Estimated by a model fitted to DFT

| Formula | Method | Interfacial work of separation [J m-2] |
|---|---|---|
| Ta2Si(101)/Pt2Si(101) stack | ML-r2SCAN+rVV10 | 3.59 |